Co2Si on a Si(111) substrate; ML-r2SCAN with HSE06 band edges (remark: this method failed a lab check); n-type barrier height 0.5 eV
TiIr on a Si(001) substrate, with As segregation; ML-r2SCAN with HSE06 band edges (remark: this method failed a lab check); n-type barrier height 0.3 eV
Pt7Cu on a 4H-SiC(000-1) substrate; ML-r2SCAN with HSE06 band edges (remark: this method failed a lab check); n-type barrier height 1.0 eV
W5Si3 on a Si(111) substrate; ML-r2SCAN with HSE06 band edges (remark: this method failed a lab check); n-type barrier height 0.5 eV
MnB on a Si(111) substrate; ML-r2SCAN with HSE06 band edges (remark: this method failed a lab check); n-type barrier height 0.5 eV
Ni2In3 on a ZnO(0001) substrate; ML-r2SCAN with HSE06 band edges (remark: this method failed a lab check); n-type barrier height -0.2 eV
Pd3P on a GaAs(001) substrate; ML-r2SCAN with HSE06 band edges (remark: this method failed a lab check); n-type barrier height 0.7 eV
NbRh on a Cd2SeTe(001) substrate; ML-r2SCAN with HSE06 band edges (remark: this method failed a lab check); n-type barrier height 0.1 eV
Be5Au on β-Ga2O3(001); ML-r2SCAN with HSE06 band edges (remark: this method failed a lab check); n-type barrier height -0.3 eV
Ni3B on a Ge(111) substrate; ML-r2SCAN with HSE06 band edges (remark: this method failed a lab check); n-type barrier height 0.6 eV
Ti3Sb on an O-terminated diamond(110) substrate; ML-r2SCAN with HSE06 band edges (remark: this method failed a lab check); n-type barrier height 3.1 eV
TiCr2 on an AlGaN2(0001) substrate; ML-r2SCAN with HSE06 band edges (remark: this method failed a lab check); n-type barrier height 1.0 eV
ScNi on a 3C-SiC(110) substrate; ML-r2SCAN with HSE06 band edges (remark: this method failed a lab check); n-type barrier height 0.5 eV
LaH2 on an InGaP2(001) substrate; ML-r2SCAN with HSE06 band edges (remark: this method failed a lab check); n-type barrier height 0.4 eV
Ti2Cu3 on a GaN(10-10) substrate; ML-r2SCAN with HSE06 band edges (remark: this method failed a lab check); n-type barrier height 0.6 eV
TaSi2 on diamond(110); ML-r2SCAN with HSE06 band edges (remark: this method failed a lab check); n-type barrier height 4.3 eV